Machine-learning estimates, not calculations

| formula | space group | system | functional | migration barrier [eV] |
|---|---|---|---|---|
| ZnSe (zinc selenide) | - | migration of the Cr interstitial, q=+2 | ML-estimated r2SCAN | 0.66 |
| CSi | P6_3mc | Fe–vacancy pair moving on the C sublattice, 4H, q=+2 | ML-HSE06 | 5.5 |
| GaAs (gallium arsenide) | - | migration of the Pd interstitial, q=0 | estimated r2SCAN | 0.3 |
| Al2O3 (aluminum oxide) | C2/m | migration of the Ag interstitial, θ-phase, q=+2 | ML-estimated r2SCAN | 0.44 |